# Values estimated by a neural network for real and hypothetical materials (not calculations)

Within ML-DFT-r2SCAN, IrNi5 in P4/mmm is found to have a predicted E_gap of 0.00 eV.